Surrogate-model predictions

At the surrogate HSE06 level, the Lu_La-Zn_Al pair in rhombohedral LaAlO3 shows a binding energy associated with Lu_La(0) + Zn_Al(+1) → Lu_La–Zn_Al(+1) of 0.17 eV.
At the ML-HSE06 level, a N interstitial beside a H atom at an interstitial site in α-Al2O3 shows a binding energy of the complex formed via H_i(+1) + N_i(+3) → H_i–N_i(+4) of -0.66 eV.
According to surrogate HSE06, migration of interstitial iron in In2O3 (Ia-3) (bixbyite, charge 0) has a kinetic barrier to long-range diffusion of 0.8 eV.
According to estimated r2SCAN, Zr_B–V_B pair [-1] in zinc-blende BAs has a migration energy of 3.75 eV.
At the ML-estimated HSE06 level, Ga on Si's site next to H on Si's site in SiGe, ordered as zinc blende (the real alloy is random) shows a binding energy for Ga_Si(-1) + H_Si(-2) → Ga_Si–H_Si(-3) of -0.32 eV.
According to surrogate HSE06, a Be interstitial paired with interstitial H in monoclinic HfO2 has a charge-conserving binding energy for Be_i(0) + H_i(-1) → Be_i–H_i(-1) of 0.37 eV.
According to surrogate HSE06, diffusing Co interstitials [0] in SiC (3C) has a migration barrier of 1.77 eV.
At the surrogate HSE06 level, Al on Si's site next to interstitial K in HfSiO4 (I41/amd) shows a charge-conserving binding energy for Al_Si(-1) + K_i(+1) → Al_Si–K_i(0) of 0.6 eV.
According to surrogate HSE06, the K_W-S_Se pair in bulk 2H-WSe2 (remark: shallow levels aren't counted) has a depth of the 0/-1 level below the CBM of 1.03 eV.
According to ML-HSE06, the nearest-neighbour pair of Sr occupying one Ga site and Si at a site normally held by As in zinc-blende GaAs has a neutral-state association energy of 0.67 eV.
At the estimated HSE06 level, substitutional iodine on the nitrogen sublattice beside beryllium on the boron site in BN (F-43m) shows a neutral complex dissociation energy of 6.4 eV.
According to ML-estimated HSE06, the Nb_Zn-Li_i complex in zinc-blende ZnS has a binding energy (positive if they attract) (Nb_Zn(0) + Li_i(+1) → Nb_Zn–Li_i(+1)) of 0.26 eV.
At the ML-predicted HSE06 level, Ga on Zr's site next to interstitial Na in monoclinic ZrO2 shows a binding energy of the pair in charge state 0 of 0.83 eV.
At the ML-estimated HSE06 level, Se at a site normally held by S immediately neighbouring O on the S sublattice in 2H-MoS2 (P63/mmc) shows an energy released by the reaction O_S(0) + Se_S(0) → O_S–Se_S(0) of 0.01 eV.
At the ML-estimated HSE06 level, the Mg_La-W_La pair in hexagonal La2O3 (remark: shallow levels aren't counted) shows a E(+3/+2) − E_VBM of 0.43 eV.
At the surrogate HSE06 level, a complex of a Co atom at an interstitial site and a Fe_i interstitial in fluorite CeO2 (remark: shallow levels aren't counted) shows a ε(0/-1) − E_V of 3.4 eV.